Machine-learning estimates, not calculations

Formula	Space group	System	Functional	Migration barrier [eV]
gallium mononitride	-	Moᵢ diffusion, singly positive	estimated r²SCAN	1.26
Nb	Im-3m	Re migration by the vacancy mechanism, bcc, on Nb's site, paired with a vacancy of Nb	ML-r²SCAN	1.65
gallium monophosphide	-	Mnᵢ diffusion, singly positive	estimated HSE06	0.58
SrTiO3	I4/mcm	Ni migration by the interstitial mechanism, tetragonal, charge 0	ML-r²SCAN	1.24